Machine-learning estimates, not calculations

Formula, Theory, Remark, Result
Fm-3m PtSn2(110) on Pm-3m BaSnO3(110), ML-r2SCAN+rVV10, this method failed a lab check: work of separation, work of separation (WoS) 1.14 J/m²
LiCl(100) [Fm-3m]/BiGaO3(100) [Pcca] interface, ML-r2SCAN+rVV10, -, work of separation (WoS) 0.59 J/m²
ZnSe(111)A [F-43m]/AlAs(111)A [F-43m] interface, ML-r2SCAN+rVV10, -, work of separation (WoS) 1.05 J/m²
ZnAl2S4(100) [Fd-3m]/CdAs2O6(10-12) [P-31m] interface, ML-r2SCAN+rVV10, -, work of separation (WoS) 0.74 J/m²
Ba3SnO(110) [Pm-3m]/TiTc(100) [Pm-3m] interface, ML-r2SCAN+rVV10, -, work of separation (WoS) 1.75 J/m²
C2/m Ni3Sn4(100) on Pnma SrRuO3(010), ML-r2SCAN+rVV10, -, work of separation (WoS) 2.61 J/m²
HoTl(111) [Pm-3m]/TaB2(10-12) [P6/mmm] interface, ML-r2SCAN+rVV10, -, work of separation (WoS) 3.12 J/m²
Zr(0001) [P6_3/mmc]/SnS2(0001) [P-3m1] interface, ML-r2SCAN+rVV10, this method failed a lab check: work of separation, work of separation (WoS) 3.41 J/m²
BaAgP(0001) [P6_3/mmc]/Tl2O(0001) [R-3m] interface, ML-r2SCAN+rVV10, -, work of separation (WoS) 0.49 J/m²
Fm-3m ScAs(100) on Pnma IrGe(001), ML-r2SCAN+rVV10, -, work of separation (WoS) 1.48 J/m²
Hf5Si3(10-10) [P6_3/mcm]/ZrGeTe4(010) [Cmc2_1] interface, ML-r2SCAN+rVV10, this method failed a lab check: work of separation, work of separation (WoS) 1.85 J/m²
Ti3Al(10-10) [P6_3/mmc]/CsHgF3(100) [Pm-3m] interface, ML-r2SCAN+rVV10, this method failed a lab check: work of separation, work of separation (WoS) 4.76 J/m²
Pm(0001) [P6_3/mmc]/Mo3B2(110) [P4/mbm] interface, ML-r2SCAN+rVV10, -, work of separation (WoS) 3.84 J/m²
Fm-3m Al(111) on Pm-3m TmAu(111), ML-r2SCAN+rVV10, -, work of separation (WoS) 2.43 J/m²
Im-3m V(100) on Cmmm Ta5B6(010), ML-r2SCAN+rVV10, -, work of separation (WoS) 5.86 J/m²
Pd7Se4(100) [P2_12_12]/FeSn(20-21) [P6/mmm] interface, ML-r2SCAN+rVV10, -, work of separation (WoS) 2.46 J/m²
CaPtO3(010) [Cmcm]/Cu3AsS4(110) [Pmn2_1] interface, ML-r2SCAN+rVV10, -, work of separation (WoS) 1.19 J/m²
HfO2(001) [P4_2/nmc]/FeS2(100) [Pa-3] interface, ML-r2SCAN+rVV10, -, work of separation (WoS) 0.44 J/m²
Na3AgO2(110) [Ibam]/InP(100) [F-43m] interface, ML-r2SCAN+rVV10, -, work of separation (WoS) 1.27 J/m²
ZrGe(010) [Pnma]/Sr3GeO(010) [Pnma] interface, ML-r2SCAN+rVV10, this method failed a lab check: work of separation, work of separation (WoS) 1.52 J/m²
I4/mmm ZrH2(101) on R-3m CaCN2(01-12), ML-r2SCAN+rVV10, this method failed a lab check: work of separation, work of separation (WoS) 0.96 J/m²
Cr3C2(001) [Pnma]/CsBr(110) [Pm-3m] interface, ML-r2SCAN+rVV10, this method failed a lab check: work of separation, work of separation (WoS) 0.56 J/m²
Tl(0001) [P6_3/mmc]/ZrO2(001) [P4_2/nmc] interface, ML-r2SCAN+rVV10, this method failed a lab check: work of separation, work of separation (WoS) 0.46 J/m²
NbAs(001) [I4_1md]/VH2(111) [Fm-3m] interface, ML-r2SCAN+rVV10, -, work of separation (WoS) 3.1 J/m²
Cu(001) on a NaF(110) substrate, ML-r2SCAN+rVV10, this method failed a lab check: a work of adhesion's change between two substrates, interfacial cleavage energy 0.57 J/m²
PdCoO2(01-15) [R-3m]/MnTe(0001) [P6_3/mmc] interface, ML-r2SCAN+rVV10, this method failed a lab check: work of separation, work of separation (WoS) 1.47 J/m²
C2221 Y3TaO7(110) on I41/a CaZnF4(112), ML-r2SCAN+rVV10, -, work of separation (WoS) 2.04 J/m²
Sr2NI(11-20) [R-3m]/Ge(111) [Fd-3m] interface, ML-r2SCAN+rVV10, -, work of separation (WoS) 1.21 J/m²
ErMg(100) [Pm-3m]/InN(11-20) [P6_3mc] interface, ML-r2SCAN+rVV10, this method failed a lab check: work of separation, work of separation (WoS) 3.31 J/m²
Y2C(0001) [R-3m]/NbC(100) [Fm-3m] interface, ML-r2SCAN+rVV10, -, work of separation (WoS) 2.68 J/m²
P63/mmc Pr(0001) on R-3c Ga2O3(0001), ML-r2SCAN+rVV10, this method failed a lab check: work of separation, work of separation (WoS) 2.59 J/m²
SrNbO3(010) [Pnma]/Sr2Ge(001) [Pnma] interface, ML-r2SCAN+rVV10, this method failed a lab check: work of separation, work of separation (WoS) 1.49 J/m²